Learned estimates of DFT results for known or invented materials:

Mg$_{5}$Pd$_{9}$Ga$_{7}$ (space group Amm2) was studied in ML-r2SCAN, where its elastic constant (C11) equals 168 GPa. HgLu$_{2}$S$_{4}$ (space group Fd-3m) was studied in ML-r2SCAN, where its elastic constant (C11) equals 92 GPa. Sr$_{6}$VRu$_{2}$O$_{12}$ (space group C2/m) was studied in ML-r²SCAN+U, where its elastic constant (C11) equals 247 GPa. Within ML-r2SCAN, SiIn$_{12}$ (space group Im-3) is found to have an elastic constant (C11) of 56 GPa.